ML-r²SCAN predicts that NiHf$_2$Ge (P$\bar{4}$2m, No. 111) has a real permittivity ε′ at 633 nm of -1.0. ML-r²SCAN+rVV10 shifted to the HSE06 gap predicts that C$_6$H$_6$CuN$_5$ (Pmmn, No. 59) has a η$_{max}$ of an ideal 0.5 μm thick solar cell (direct transitions only) of 0.0 %.